{"formula": "amorphous SiO2/HfO2 interface modified by an oxide layer of 75 at.% Be and 25 at.% Te on a cation basis", "xc": "ML-DFT-r2SCAN", "remark": "a learned potential made the glass; this method failed a lab check; the HfO2 is largely crystalline", "threshold shift [V]": -0.112}